Values estimated by a neural network for known or invented materials

We ran ML-r2SCAN+rVV10 on LiBaPt (#129) and found that its rigidity modulus is 15.5 GPa.
When La₂PtZn₇ (#3) is calculated with ML-r²SCAN, the rigidity modulus is 18.9 GPa.
When Bi8As4S3O3 (P1) is calculated with ML-r²SCAN, the rigidity modulus is 15.5 GPa.
When ordered NaTa₀.₅Nb₀.₅B₂O₆ (#148) is calculated with ML-r²SCAN, the rigidity modulus is 40.4 GPa.